| compound | symmetry | system | functional | remark | result |
|---|---|---|---|---|---|
| monoclinic V-Pd-Au compound VPd2Au6 | C2/m | - | ML-r2SCAN meta-GGA | - | estimated electronic band gap 0.00 eV |
| cubic Co-Rh-Ru compound CoRhRu2 | Fm-3m | - | ML-r2SCAN meta-GGA | - | modulus of rigidity 140 GPa |
| rhombohedral TlZnFeO4 (thallium zinc iron oxide) | R3m | - | ML-r2SCAN meta-GGA | - | estimated electronic band gap 0.54 eV |
| rhombohedral Mg3VO4 (magnesium vanadium oxide) | R-3m | interstitial Mg (Mg(i)), under the most favorable growth conditions for the defect | ML-r²SCAN with HSE06 band edges | further charges may be stable | E_form (E_F at midgap) 6.26 eV |
| In0.125Al0.8125Ga0.0625As/GaSb heterostructure, pseudomorphic on In0.3125Ga0.6875As(110) | - | - | ML-HSE06 + SOC | this method failed a lab check | valence band discontinuity ΔE_v (positive if higher in In0.125Al0.8125Ga0.0625As) -1.43 eV |
| orthorhombic Y2WN4 (yttrium tungsten nitride) | Fddd | - | ML-r2SCAN meta-GGA | - | static k value 16.3 |
| a-TiO2-La2O3-Al2O3 (molar ratio 65.8:26.2:8.1) | - | - | ML-r²SCAN+rVV10 | a learned potential made the glass | per-atom formation energy -3.54 eV/atom |
| LaZnSn | P63/mmc | - | ML-r2SCAN meta-GGA | without LO-TO splitting | highest Γ-point phonon frequency 182 1/cm |
| GaAs/Ga0.625Al0.375P heterostructure, pseudomorphic on GaP(001) | - | - | ML-HSE06 + SOC | this method failed a lab check | conduction band discontinuity ΔE_c (positive if higher in Al0.375Ga0.625P) -0.15 eV |
| a-Zr0.7Ga0.3O2/GaSb heterojunction | - | - | ML-r²SCAN with hybrid band edges | a learned potential made the glass; this method failed a lab check | conduction band discontinuity ΔE_c (positive if higher in Zr0.7Ga0.3O2) 1.71 eV |
| SrGa2H2 | P-3m1 | - | ML-r2SCAN meta-GGA | - | estimated electronic band gap 0.00 eV |
| Ni3Ge on a ZnO(0001) substrate | - | - | ML-r²SCAN with HSE06 band edges | this method failed a lab check | Schottky barrier Φ_n 0.33 eV |
| cubic Rb2MoI6 (rubidium molybdenum iodide) | Fm-3m | (111) surface plane | ML-r²SCAN+rVV10 | - | γ_surf 0.17 J/m^2 |
| rhombohedral Sr2EuMg3Sb3Br3 | R-3m | - | ML-r²SCAN+rVV10 | - | modulus of rigidity 17.9 GPa |
| P21/c MoO2(10-1) on Fd-3m Ge(110), fit 2 | - | - | ML-r²SCAN+rVV10 with HSE06 band edges | this method failed a lab check | Schottky barrier Φ_n 0.74 eV |
| monoclinic Y2Sc2SBr4O3 | P21/c | - | ML-G0W0 with spin-orbit coupling | - | estimated electronic band gap 4.89 eV |
| tetragonal Tl2Cu2TiTe4 (thallium copper titanium telluride) | P42/mcm | - | ML-r2SCAN meta-GGA | - | modulus of rigidity 12.7 GPa |
| rhombohedral MgAlAsS | R3m | - | ML-r2SCAN meta-GGA | - | static k value 8.4 |
| Ru(0001)/NbB(111) (CrB type) stack | - | - | ML-r²SCAN+rVV10 | this method failed a lab check | work of separation (WoS) 5.12 J/m^2 |
| largely disordered IrPb in contact with a-HfO2, with 2 interfacial O atoms per nm² | - | - | ML-r2SCAN meta-GGA | a learned potential made the glass; this method failed a lab check | effective workfunction Φ_eff 4.71 eV |
| Tb2Ir2Ge | C2/c | - | ML-r2SCAN meta-GGA | - | Drude plasma frequency calculated with r2SCAN 2.61 eV |
| P4/mmm NbRu(111) on P63/mmc SrAgP(0001) | - | - | ML-r²SCAN+rVV10 | this method failed a lab check | work of interfacial separation 2.54 J/m^2 |
| BaNdY2Te4 | P2/m | - | ML-r²SCAN+rVV10 | 4f levels left out | estimated electronic band gap 0.00 eV |
| orthorhombic Hf3Nb2B6 (hafnium niobium boride) | Cmmm | - | ML-r2SCAN meta-GGA | - | estimated electronic band gap 0.00 eV |